Estimates, from a fitted model

ML-estimated forbidden gap [eV]:
NaYSnSe$_{4}$: 1.8
MnPbSeF: 1.6
CuGa0.3Al0.7Se2: 2.2
ordered K$_{1.5}$Na$_{0.5}$MoS$_{4}$ (P$\bar{3}$m1, #164): 2.2
SrSc0.16Y1.84Se4: 2.2
Te0.42Se0.58: 1.1
Mg0.53Mn0.47GeN2 (Pna21): 2.8
Sr$_{3}$Ga$_{2}$N$_{4}$: 2.4